Estimates for ideal, clean interfaces

Formula & Method & Remark & Ideal work of separation (W$_{sep}$) [J m-2] \\
\hline
Yb(110)/trigonal Si$_3$N$_4$(10$\bar{1}$0) stack & estimated r²SCAN+rVV10 & this method failed a lab check: work of separation & 2.9 \\
Pm-3m Po(100) on Pnma SrCO3(101) & estimated r²SCAN+rVV10 & this method failed a lab check: work of separation & 0.3 \\
SrSn(111)/NiSb(10$\bar{1}$1) stack & estimated r²SCAN+rVV10 & - & 1.85 \\
Fm-3m Yb(100) on Cmcm Zr3AlN(001) & estimated r²SCAN+rVV10 & - & 1.93 \\